Compound & Space group & Method & Imaginary dielectric function ε2 (interband only) at 5 eV \\
\hline
V2Ni9Ge & #123 & ML-r2SCAN & 6.84 \\